Estimated by a model fitted to DFT

We ran surrogate HSE06 on the Ti_Hf substitutional defect adjacent to Fe occupying one Hf site in monoclinic HfO2 in P21/c and found that its association energy for Fe_Hf(0) + Ti_Hf(0) → Fe_Hf–Ti_Hf(0) is 0.11 eV.
When a complex of the Si vacancy and an extra, interstitial N atom in alpha-quartz SiO2 is calculated with ML-estimated HSE06, the Fermi-level-dependent binding energy at mid-gap is 4.85 eV.
We ran estimated HSE06 on the C_O-O_i pair in bixbyite In2O3 in Ia-3 and found that its pair binding energy for a Fermi level at the conduction band's bottom is 3.56 eV.
We ran ML-HSE06 on Mg on Sn's site next to interstitial K in rutile SnO2 and found that its complex binding energy with E_F at the conduction band's bottom is 1.35 eV.